None of the values below was calculated or measured; each is a machine-learned estimate of what the named method would yield. Some random noise has been added.

This section concerns the first-neighbour pair formed by Ca occupying one Hf site and an interstitial Ru atom in HfO2 (P21/c), whose neutral-pair binding energy in ML-HSE06 is 5.4 eV.
System: a vacancy with one In on neighbouring lattice sites in Si after capturing an interstitial Cr atom (remark: all defects neutral); functional: ML-HSE06; interstitial trapping energy: about 2.2 eV.
With ML-r2SCAN+rVV10, the relaxed work of separation (cost per unit area of detaching the film, with the impurity on the more favourable face) for the interface between Os(0001) and rhenium diboride-type ReB2(11-20) containing O at 0.73 monolayer coverage (remark: this method has passed no lab check, and failed one on pairs that react) is about 2.3 J/m2.
The value we adopt for the ML-r2SCAN work of separation of an interface holding 12.0 atoms/nm² of Zr between In(101) and anti-CdI2-type Ta2C(0001) (remark: not checked against measurements) is 2.4 J/m².
